Y3Ni2Al4 intermetallic (space group C2/m, no. 12) | ML-r2SCAN | longitudinal sound velocity 5.7 km s⁻¹
Er2Al36Ga4Ni6Pb3 (space group I4/mmm, no. 139) | ML-r2SCAN | longitudinal sound velocity 5.7 km s⁻¹
RbAuF4 (space group Fddd) | ML-r2SCAN | longitudinal sound velocity 2.4 km s⁻¹
Hf(Se2O5)(SeO4) (space group Cc) | ML-r2SCAN | longitudinal sound velocity 3.7 km s⁻¹
scandium tantalum oxide Sc2Ta2O7 (space group P-1, no. 2) | ML-r2SCAN+U | longitudinal sound velocity 6.4 km s⁻¹
Ca3Ce2ThAs6 (space group C2/m) | ML-r2SCAN+rVV10 | longitudinal sound velocity 4.6 km s⁻¹
Ca3Ac4AgI9O3 (space group R3) | ML-r2SCAN | longitudinal sound velocity 2.8 km s⁻¹
Zr3PN2 (space group P63/mmc, no. 194) | ML-r2SCAN | longitudinal sound velocity 7.5 km s⁻¹